# Approximate values from a learned model for real and hypothetical materials (not calculations)

| crystal | symmetry | method | real part of the relative permittivity at 633 nm |
|---|---|---|---|
| Ca3SnAl8 | P3m1, no. 156 | ML-r2SCAN | -12.4 |
| Hf5Sc | Cmmm, no. 65 | ML-r2SCAN | -0.7 |
| BaSc2Ga4Al | R-3m, no. 166 | ML-r2SCAN | -4.1 |
| ZrHf2Rh3 | P4/mmm | ML-r2SCAN | -3.9 |